Surrogate-model predictions

Hf5Ge3(10-11)/RbTbS2(10-14) interface / surrogate r2SCAN+rVV10 (remark: this method failed a lab check: work of separation) / work of interfacial separation 1.58 J/m^2
Ga(010) on WO3(001) (monoclinic tungsten trioxide structure) / surrogate r2SCAN+rVV10 (remark: this method failed a lab check: a work of adhesion's change between two substrates) / work of separation (WoS) 0.87 J/m^2
DyH2(111)/IrGe4(10-11) interface / surrogate r2SCAN+rVV10 / work of interfacial separation 1.93 J/m^2
BaMoO3(110)/Al(100) interface / surrogate r2SCAN+rVV10 / work of interfacial separation 1.69 J/m^2
Re(10-11)/NdNbO4(010) interface / surrogate r2SCAN+rVV10 (remark: this method failed a lab check: work of separation) / work of interfacial separation 1.7 J/m^2
Bi(0001)/B-terminated MgB2(0001) / surrogate r2SCAN+rVV10 (remark: this method has passed no lab check, and failed one on pairs that react) / work of separation (WoS) 1.38 J/m^2
Li2AgSb(100)/CaO(100) interface / surrogate r2SCAN+rVV10 / work of interfacial separation 0.88 J/m^2
Li(100)/Pd(111) interface / surrogate r2SCAN+rVV10 / work of interfacial separation 3.05 J/m^2